{"formula": "ScB12 in contact with Ge(001)", "xc": "ML-r2SCAN meta-GGA", "areal energy density of the interface [J m-2]": 1.52}